Surrogate-model predictions

Formula; Theory; Remark; Result
Fe (110)/B-terminated NbB2 (0001); ML-estimated r2SCAN+rVV10; this method has passed no lab check, and failed one on pairs that react; interface separation energy 4.7 J/m2
Ti2AlN (0001)/BaNb4O6 (001); ML-estimated r2SCAN+rVV10; -; work of separation per unit area 2.55 J/m2
Co2FeAl (110)/Bi (0001); ML-estimated r2SCAN+rVV10; -; work of separation per unit area 1.38 J/m2
CuCrO2 (1-102)/ThCl4 (001); ML-estimated r2SCAN+rVV10; -; work of separation per unit area 0.76 J/m2
Nb3B4 (001)/HgIn (01-12); ML-estimated r2SCAN+rVV10; -; work of separation per unit area 2.6 J/m2
WSi2 (101)/MoB2 (10-11); ML-estimated r2SCAN+rVV10; -; work of separation per unit area 4.15 J/m2
SrTl (110)/NbIr3 (110); ML-estimated r2SCAN+rVV10; -; work of separation per unit area 3.45 J/m2
P63/mcm Sc5Si3(10-10) on Fd-3m MgAl2O4(110); ML-estimated r2SCAN+rVV10; this method failed a lab check: work of separation; work of separation per unit area 2.51 J/m2
P63/mmc Tb(0001) on Pm-3n Nb3Au(111); ML-estimated r2SCAN+rVV10; -; work of separation per unit area 3.35 J/m2
NbP (103)/Hf (0001); ML-estimated r2SCAN+rVV10; -; work of separation per unit area 4.14 J/m2
CuAu (101)/Ru2B3 (10-12); ML-estimated r2SCAN+rVV10; -; work of separation per unit area 3.32 J/m2
LaRu2 (100)/RuAl (100); ML-estimated r2SCAN+rVV10; -; work of separation per unit area 4.93 J/m2
NaBr (100)/InGaP2 (001) [zincblende (100)]; ML-estimated r2SCAN+rVV10; -; work of separation per unit area 0.49 J/m2
NbB (001)/Be (0001); ML-estimated r2SCAN+rVV10; -; work of separation per unit area 3.66 J/m2
Re (0001)/Al (110); ML-estimated r2SCAN+rVV10; -; work of separation per unit area 3.64 J/m2
AuI (001)/ScVO4 (110); ML-estimated r2SCAN+rVV10; -; work of separation per unit area 0.25 J/m2
Cmcm TaB(010) on P-62m SrAs(10-10); ML-estimated r2SCAN+rVV10; this method failed a lab check: work of separation; work of separation per unit area 2.32 J/m2
Pm-3m CoGa(110) on R-3m LaCuO2(01-12); ML-estimated r2SCAN+rVV10; this method failed a lab check: work of separation; work of separation per unit area 1.04 J/m2
I4/mcm Ta5Ge3(101) on I4/mcm Ba3SiO5(110); ML-estimated r2SCAN+rVV10; this method failed a lab check: work of separation; work of separation per unit area 2.34 J/m2
W2C (101)/K3Bi (10-10); ML-estimated r2SCAN+rVV10; this method failed a lab check: work of separation; work of separation per unit area 1.23 J/m2
Sr(111) on VN(110) (rock salt structure); ML-estimated r2SCAN+rVV10; this method has passed no lab check, and failed one on pairs that react; interface separation energy 2.29 J/m2
BiF3 (010)/tetragonal ZrO2 (001); ML-estimated r2SCAN+rVV10; -; work of separation per unit area 1.4 J/m2
TaIrTe4 (001)/FeAl6 (111); ML-estimated r2SCAN+rVV10; -; work of separation per unit area 0.61 J/m2
Ti2O3 (0001)/TaO2 (100); ML-estimated r2SCAN+rVV10; -; work of separation per unit area 2 J/m2
V3S (110)/Na (100); ML-estimated r2SCAN+rVV10; -; work of separation per unit area 0.95 J/m2
I41md NbP(001) on I4/mcm Cr5B3(001); ML-estimated r2SCAN+rVV10; -; work of separation per unit area 4.92 J/m2
Pt2Si (112)/AgAlSe2 (101); ML-estimated r2SCAN+rVV10; this method failed a lab check: work of separation; work of separation per unit area 1.25 J/m2
SmRh (110)/TiSi2 (111) [Fddd]; ML-estimated r2SCAN+rVV10; -; work of separation per unit area 2.85 J/m2
P4/mbm V3B2(110) on P63/mmc Tm(10-11); ML-estimated r2SCAN+rVV10; -; work of separation per unit area 3.9 J/m2
SrCO3 (100)/Cr2O3 (0001); ML-estimated r2SCAN+rVV10; -; work of separation per unit area 1.11 J/m2
W5Si3 (101)/W2B (211); ML-estimated r2SCAN+rVV10; -; work of separation per unit area 5.16 J/m2
Pbam Ru5Si3(010) on P21212 Pd7Se4(110); ML-estimated r2SCAN+rVV10; -; work of separation per unit area 3.3 J/m2